Surrogate-model predictions

tetragonal Sn(110) on cubic Co(110) | estimated r2SCAN+rVV10 | interfacial work of separation 2.92 J m-2
Cmce Bi2TeO6(110) on Pnma LaAsTe(100) | estimated r2SCAN+rVV10 | interfacial work of separation 1.81 J m-2
C2/m CuAl(001) on Pm-3m SrZrO3(110) | estimated r2SCAN+rVV10 (remark: this method failed a lab check: work of separation) | interfacial work of separation 1.57 J m-2
Pm-3m LuPd(100) on Pcca BiGaO3(100) | estimated r2SCAN+rVV10 (remark: this method failed a lab check: work of separation) | interfacial work of separation 3.62 J m-2
Rh(001) in contact with TaN-ended ε-TaN-type TaN(11−21) | estimated r2SCAN+rVV10 (remark: this method has passed no lab check, and failed one on pairs that react) | interfacial work of separation 4.33 J m-2
rhombohedral Ni3C(10-14) on cubic Fe(110) | estimated r2SCAN+rVV10 | interfacial work of separation 4.52 J m-2
Cu(111) in contact with zinc blende-type SiC(110) | estimated r2SCAN+rVV10 (remark: this method failed its lab check) | interfacial work of separation 2.83 J m-2
hexagonal NbAu2(10-11) on monoclinic Ir4Si5(001) | estimated r2SCAN+rVV10 | interfacial work of separation 3.1 J m-2
cubic Ba3SnO(111) on hexagonal Hf2S(0001) | estimated r2SCAN+rVV10 | interfacial work of separation 2.17 J m-2
cubic FeNi3(110) on cubic PbS(100) | estimated r2SCAN+rVV10 (remark: this method failed a lab check: work of separation) | interfacial work of separation 2.11 J m-2
Pm-3m YMg(111) on Pm-3m TmIn3(100) | estimated r2SCAN+rVV10 | interfacial work of separation 2.32 J m-2
C2/c NdNbO4(22-1) on Cmcm MgTi2O5(001) | estimated r2SCAN+rVV10 | interfacial work of separation 1.43 J m-2
cubic PbTiO3(100) on cubic LiF(100) | estimated r2SCAN+rVV10 | interfacial work of separation 1.31 J m-2
hexagonal MoP(10-11) on orthorhombic IrSi(010) | estimated r2SCAN+rVV10 | interfacial work of separation 3.62 J m-2
cubic YB6(110) on cubic ThO2(110) | estimated r2SCAN+rVV10 (remark: this method failed a lab check: work of separation) | interfacial work of separation 2.55 J m-2
hexagonal WC(11-20) on SiO2(001) [P41212] | estimated r2SCAN+rVV10 (remark: this method failed a lab check: work of separation) | interfacial work of separation 2.5 J m-2